Values estimated by a neural network (not first-principles results):

formula & symmetry & functional & estimated E$_{g}$ (with SOC) [eV] \\
\hline
NaCoPdO4 & Imma & ML-DFT-HSE06 & 2.7 \\